Machine-learning estimates, not calculations

At the ML-predicted r2SCAN+rVV10 level, the I4_1md TaAs(103)/P-6m2 WC(10-10) interface shows a work of separation of 2.22 J/m².
According to ML-predicted r2SCAN+rVV10, the Pm-3m LaPb3(100)/I4/mcm Ta2Si(101) interface has a work of separation of 2.19 J/m².